Neural-network predictions for known or invented materials

orthorhombic Sc12In3Ge48Se10O6 (Cmcm) by ML-DFT-r2SCAN → α_s (opaque sample) 56 %
hexagonal Y6RhAl2 (P-62m) by ML-DFT-r2SCAN → α_s (opaque sample) 46 %
hexagonal KCa2AlZn11Co3Si4 (P63mc) by ML-DFT-r2SCAN → α_s (opaque sample) 45 %
SrLa2Ga6 (P6/mmm) by ML-DFT-r2SCAN → α_s (opaque sample) 52 %
tetragonal MnFe3Zn2 (P4/mmm) by ML-DFT-r2SCAN → α_s (opaque sample) 36 %
AuZnPb (Cmmm) by ML-DFT-r2SCAN → α_s (opaque sample) 23 %
monoclinic MgNi7AgPt6 (C2/c) by ML-DFT-r2SCAN → α_s (opaque sample) 30 %
hexagonal LaIrIn (P-62m) by ML-DFT-r2SCAN → α_s (opaque sample) 43 %
V2CuPd (P4mm) by ML-DFT-r2SCAN → α_s (opaque sample) 40 %
tetragonal Ba2Au4RhBi3 (P-4m2) by ML-r2SCAN+rVV10 → α_s (opaque sample) 46 %
rhombohedral Mg4NiGa (R-3m) by ML-DFT-r2SCAN → α_s (opaque sample) 28 %
orthorhombic Ta3N4 (Pnnm) by ML-DFT-r2SCAN → α_s (opaque sample) 58 %
orthorhombic Ta2NbWB4 (Amm2) by ML-DFT-r2SCAN → α_s (opaque sample) 42 %
tetragonal Zr8Ag (I4/mmm) by ML-DFT-r2SCAN → α_s (opaque sample) 35 %
Ir4BiTe3 (Pm) by ML-DFT-r2SCAN → α_s (opaque sample) 46 %
tetragonal In2CuSn6Hg (P42mc) by ML-DFT-r2SCAN → α_s (opaque sample) 17 %
Sr4La14Zn7AgSn28Pd22 (P1) by ML-DFT-r2SCAN → α_s (opaque sample) 45 %
monoclinic Y4Al8Ge5Pt3 (C2/m) by ML-DFT-r2SCAN → α_s (opaque sample) 46 %
orthorhombic ScFe2Co2Pd5Ru3 (Amm2) by ML-DFT-r2SCAN → α_s (opaque sample) 35 %
LaPdGa (Cmcm) by ML-DFT-r2SCAN → α_s (opaque sample) 42 %
rhombohedral Zr8CP3S4 (R-3m) by ML-DFT-r2SCAN → α_s (opaque sample) 44 %
Sc4CuAu2Ga (R-3m) by ML-DFT-r2SCAN → α_s (opaque sample) 47 %
LaNi2Zn10 (Fmmm) by ML-DFT-r2SCAN → α_s (opaque sample) 32 %
orthorhombic YCu5As2Rh7Au (Cmmm) by ML-DFT-r2SCAN → α_s (opaque sample) 39 %